Machine-learning estimates, not calculations

cubic diamond (C), interstitial C next to interstitial Fe by ML-estimated HSE06 (remark: shallow levels aren't counted) → +1/0 ionization level above the VBM 2.64 eV
polar orthorhombic HfO2 [Pca21], substitutional Ti on the Hf site with one Fe atom in an interstitial position as its nearest neighbour by ML-predicted HSE06 (remark: shallow levels aren't counted) → location of ε(-1/-2) above the valence band edge 5.07 eV
α-Al2O3, nearest-neighbor pair of a K_i interstitial and strontium replacing an aluminum atom by ML-estimated HSE06 (remark: shallow levels aren't counted) → transition level above valence band (0/-2) 7.96 eV
Si2N2O [Cmc21], one Cd atom in place of a host Si atom with the Si_N substitutional defect as its nearest neighbour by estimated HSE06 (remark: shallow levels aren't counted) → transition level above valence band (+1/0) 2.58 eV